Estimated by a model fitted to DFT

Crystal, Functional, Remark, W_sep [J/m2]
Pm-3m BaSnO3(100) on P4/nmm ThOS(001), ML-predicted r²SCAN+rVV10, -, 0.93
Co2MnAl(110) (Fm-3m) on a Ge2ON2(100) (Cmc21) substrate, ML-predicted r²SCAN+rVV10, this method failed a lab check: work of separation, 2.76
BaO2(001) (I4/mmm) on a CoCr2O4(100) (Fd-3m) substrate, ML-predicted r²SCAN+rVV10, -, 0.85
In(001) (I4/mmm) on a CuS(0001) (P63/mmc) substrate, ML-predicted r²SCAN+rVV10, -, 1.1
RuB2(110) (Pmmn) on a MgB2(0001) (P6/mmm) substrate, ML-predicted r²SCAN+rVV10, -, 4.48
I4/mcm KInTe2(100) on R-3m KSmS2(0001), ML-predicted r²SCAN+rVV10, -, 0.26
Cu3Al(021) (Pmmn) on a ZnO(10-10) (P63mc) substrate, ML-predicted r²SCAN+rVV10, this method failed a lab check: work of separation, 1.78
Ru(0001) (P63/mmc) on a Sr2PdO3(001) (Immm) substrate, ML-predicted r²SCAN+rVV10, this method failed a lab check: work of separation, 0.92